# A fitted model's guesses for known or invented materials (not first-principles results)

compound & symmetry & case & functional & remark & result \\
\hline
BaO$_5$SiZr & C2/c & - & ML-DFT-HSE06 & - & high-frequency relative permittivity 3.4 \\
PdF4 & P-3m1 & - & ML-DFT-r2SCAN & without LO-TO splitting & highest Γ-point phonon frequency 638 cm-1 \\
antimony & R$\bar{3}$m & dilute solid solution of manganese & ML-r²SCAN+rVV10 & - & heat of solution ΔH$_{sol}$ from the pure element 0.6 eV \\
cubic ScPdSb(110)/cubic BaZrO$_3$(110) heterojunction, fit 4 & - & - & ML-r²SCAN+rVV10 with HSE06 band edges & - & valence-band offset (film minus the substrate) 4.2 eV \\